Co2ZnSeS2 (Cmc21) / ML-r²SCAN / highest polar longitudinal frequency 353 cm-1
Rb2KVF6 (R-3m, no. 166) / ML-r2SCAN+U and HSE06 / highest polar longitudinal frequency 568 cm-1